Estimates, from a fitted model

Columns: ML-estimated E_g [eV]; ML-estimated bulk modulus [gigapascals]; ML-estimated static relative permittivity
Ta2Ti2Pb4O13 is 3.4 103 564
KCeCdSe₃ is 2.3 28.2 11
KTbBr₄ is 4.9 15.2 7.0
Y₂Na₀.₂₅₅Rb₀.₀₄₅O₂.₉₂ is 6.0 132 16
K₃Sc₂P₃S₁₂ is 2.4 23.2 10
RbSe₀.₅₄Ba₀.₄₆I₃ is 1.6 12.1 9
P4/mnc Tl₄HgCl₆ is 3.2 20.3 22
Cs2SnI5.73Cl0.27 is 1.3 10.3 8
SrTiSi₂O₇ is 4.4 108 11
BeSiP₂ is 2.0 105 10
BaNa2V4O12 is 2.8 39.5 9
CsPbI₀.₂Br₂.₈ is 2.3 14.7 22
Rb₀.₇₅Na₀.₂₅F is 10.0 30.8 6.5
KErTe₀.₀₂S₁.₉₈ is 3.8 48.2 10
SSbZn is 1.1 44.3 17
Ba2Y6GeS3O10 is 3.6 111 15